Surrogate-model predictions

At the surrogate r²SCAN+rVV10 level, I41/amd Sn(110) on P-31c Ti3O(10-11) shows an ideal work of separation (W_sep) of 3.16 J/m2. At the surrogate r²SCAN+rVV10 level, a monoclinic Sr2B2O5(001)/cubic GaSb(110) stack shows an ideal work of separation (W_sep) of 0.42 J/m2. According to surrogate r²SCAN+rVV10, a tetragonal TaNi2(112)/tetragonal AgGaTe2(110) stack (remark: this method failed a lab check: work of separation) has an ideal work of separation (W_sep) of 2.16 J/m2. According to surrogate r²SCAN+rVV10, a hexagonal Na3P(10-10)/rhombohedral LiCoO2(0001) stack has an ideal work of separation (W_sep) of 0.93 J/m2. At the surrogate r²SCAN+rVV10 level, the Ti2N(110)–Al(001) interface (remark: this method has passed no lab check, and failed one on pairs that react) shows a separation work of 3.15 J/m2. At the surrogate r²SCAN+rVV10 level, a cubic Pt(100)/tetragonal PaAs2(001) stack shows an ideal work of separation (W_sep) of 3.77 J/m2. At the surrogate r²SCAN+rVV10 level, a rhombohedral NiS(02-21)/TiSi2(111) (Fddd) stack shows an ideal work of separation (W_sep) of 2.24 J/m2. At the surrogate r²SCAN+rVV10 level, a hexagonal FeSn(20-21)/cubic GaP(110) stack (remark: this method failed a lab check: work of separation) shows an ideal work of separation (W_sep) of 1.21 J/m2. According to surrogate r²SCAN+rVV10, a rhombohedral TlBiTe2(0001)/tetragonal Nd2O2Te(103) stack has an ideal work of separation (W_sep) of 0.37 J/m2. According to surrogate r²SCAN+rVV10, a cubic YbPd(111)/cubic NbO(100) stack has an ideal work of separation (W_sep) of 3.1 J/m2. At the surrogate r²SCAN+rVV10 level, the RhSi(110)–Au(001) interface (remark: this method has passed no lab check, and failed one on pairs that react) shows a separation work of 2.54 J/m2. According to surrogate r²SCAN+rVV10, an orthorhombic BaPd(111)/orthorhombic NiB(111) stack has an ideal work of separation (W_sep) of 2.19 J/m2. At the surrogate r²SCAN+rVV10 level, a cubic ZrN(100)/cubic Mo(110) stack shows an ideal work of separation (W_sep) of 3.36 J/m2. According to surrogate r²SCAN+rVV10, P21/m Bi2In4S9(001) on R3m BaTiO3(11-20) has an ideal work of separation (W_sep) of 1.11 J/m2. At the surrogate r²SCAN+rVV10 level, a hexagonal NbSi2(10-10)/TaN(10-10) (P-6m2) stack shows an ideal work of separation (W_sep) of 2.25 J/m2. At the surrogate r²SCAN+rVV10 level, a cubic Co2MnSi(110)/rhombohedral Sr2NBr(10-14) stack (remark: this method failed a lab check: work of separation) shows an ideal work of separation (W_sep) of 1.06 J/m2.